Values estimated by a neural network for real and hypothetical materials (not first-principles results)

[ML-r2SCAN] Ga4Pt4Sr3 (I-43m, #217): interband contribution to ε2 at 0.75 eV = 54
[ML-r2SCAN] Al4La3Sn6 (P-3m1, #164): interband contribution to ε2 at 0.75 eV = 36.2
[ML-r2SCAN+U] NiO2Y (P4/mmm, #123): interband contribution to ε2 at 0.75 eV = 5.7
[ML-r2SCAN] Pd2ZrSn (Pmmn): interband contribution to ε2 at 0.75 eV = 23.9
[ML-r2SCAN] Ca4CoRh (Cmmm, #65): interband contribution to ε2 at 0.75 eV = 36.6
[ML-r2SCAN] AgPo2STa (Pmmn, #59): interband contribution to ε2 at 0.75 eV = 8.3
[ML-r2SCAN] InYZn (P6_3mc, #186): interband contribution to ε2 at 0.75 eV = 12.3
[ML-r2SCAN] AsNdRh (P2_13, #198): interband contribution to ε2 at 0.75 eV = 30.4